Estimates, from a fitted model

# ML-estimated bandgap [eV]; ML-estimated mean atomic volume [Å³]; ML-estimated highest Γ-point phonon frequency [wavenumbers]
Al1.9Ga0.1SiO5: 8.78, 10.05, 1091
Li0.95Na0.05Nb3O8: 3.72, 11.37, 912
Sr3YTe5: 1.27, 33.4, 178
ScCuCa0.0094Ba0.0006O2: 3.89, 12.87, 711
Sr3GeSb1.9Tb0.1Se8: 1.18, 27.7, 269
AgGdO2 (I4_1/amd, #141): 3.66, 17.07, 586
Sm4Ti0.5Ge0.5Se4O4 (C2/m, #12): 0.91, 19.67, 592
Al0.16In0.84P: 1.78, 24.5, 401
K0.96Cs0.04DyP4O12 (P2_1/c, #14): 7.46, 13.61, 1245
S0.8Se0.2B2O4: 5.11, 12.44, 1542
Ca3Cu6B5O16F: 2.59, 11.13, 1418
Rb2TiCuS4 (Fddd): 2.10, 26.8, 461
Ga0.8Sb1.2S0.15: 0.64, 27.4, 305
ZrPN3: 3.12, 10.75, 1116
ZnAg2Se2: 1.13, 21.1, 211
Cs0.5GePb1.75Se3.94S0.06: 1.40, 29.9, 298
Co2N0.04B1.96O5: 3.60, 9.61, 1495
SrSm0.99Tm0.01AgTe3: 1.40, 30.9, 152
Zn0.99Li0.01O: 3.28, 12.02, 564
Li2Nb4Se4O19: 3.61, 13.36, 963
P0.98Si0.02: 1.23, 21.2, 574
Na0.88Ag0.1In0.9Ga0.1Te2: 1.39, 30.9, 211
Ba4Si3IrO12: 1.94, 14.90, 1026
SnCuO2: 1.72, 14.78, 682
Mn0.74Zn0.26GeN2: 2.68, 12.05, 815
CaTb2O4: 5.14, 14.15, 620
CaMg1.8Zn0.2N2 (P-3m1): 3.11, 13.32, 583
Mn0.56Zn0.44CN2: 3.63, 12.51, 1984
Ag0.58Cu2.42PS4: 2.38, 18.27, 518
Cs2Al2GeS6: 3.48, 28.5, 535
BaSn0.9Al0.1O3: 3.48, 13.83, 735
RbIO2 (Pnma): 2.83, 22.6, 702